At the ML-r2SCAN meta-GGA level, Sr<sub>3</sub>P<sub>14</sub> in No. 155 shows a direction-averaged coefficient of linear thermal expansion (CLTE) at 300 K of 17.6 10⁻⁶/K.
According to ML-GGA-PBEsol, InAu<sub>3</sub> in No. 139 has an electrical resistivity at 300 K of 7.6 μΩ·cm.
At the ML-RPBE level, Ni<sub>4</sub>ScBaP<sub>4</sub> (112) in No. 123 shows an E<sub>ads</sub>(N) from RPBE of 0.07 eV.
According to ML-r²SCAN+rVV10, the (100) surface of Cs2Cd3SeS3 in Pna21 has a VBM depth below vacuum of 4.26 eV.
According to ML-r²SCAN+rVV10, Ba2YSe3 in C2/m has an estimated energy gap of 0.00 eV.
According to ML-r²SCAN+D3, amorphous As24Sb19S57 (remark: a learned potential made the glass) has an estimated electronic band gap ignoring tail states of 1.91 eV.
According to ML-r2SCAN meta-GGA, Ta3Mo3Sb4 in Amm2 has a bare plasma frequency ω<sub>pl</sub> of 2.12 eV.
At the ML-r2SCAN meta-GGA level, the Rh–Zn antisite pair in Zn<sub>5</sub>Rh<sub>3</sub> in No. 65 (charge: 0) shows a formation energy of a pair of neighbouring anti-site defects of 0.70 eV.
At the ML-evGW0 level, ordered RuSe<sub>1.5</sub>S<sub>0.5</sub> in No. 4 shows an estimated energy gap of 0.86 eV.
According to ML-r²SCAN+rVV10, PuRa<sub>2</sub>S<sub>6</sub> in No. 137 has a heat of formation of -1.74 eV per atom.
According to ML-r2SCAN meta-GGA, AlScY<sub>2</sub>O<sub>6</sub> in No. 14 (temperature: 300) has a r2SCAN-BTE orientationally averaged lattice thermal conductivity at 300 K in the isotopically pure limit of 6.8 W/m-K.
According to ML-r²SCAN with HSE06's shift, amorphous tungsten-arsenic-selenium (29 at.% W, 3 at.% As and 68 at.% Se) (remark: a learned potential made the glass; this method failed a lab check) has an estimated Tauc band gap of 1.85 eV.